Rough figures, taken from calculations and perturbed at random

Sn migration by the vacancy mechanism in TiO2 in P42/mnm (rutile, on Ti's site, paired with a vacancy of Ti, charge -4) was studied in approximate DFT (r2SCAN), where its migration energy along [0 0 1] equals 2.05 eV.